Surrogate-model predictions

cubic diamond (C), V_C vacancy beside Sb at a C site by ML-HSE06 => binding energy (positive if they attract) (Sb_C(+1) + v_C(-2) → Sb_C–v_C(-1)) 11.6 eV
beta-silicon nitride, complex of a Sn dopant on a Si site and vanadium in an interstitial position by ML-predicted HSE => E_bind for Sn(Si) (q = -2) + vanadium(i) (q = -1) -> (Sn(Si)-vanadium(i)) (q = -3) (positive if bound) 0.32 eV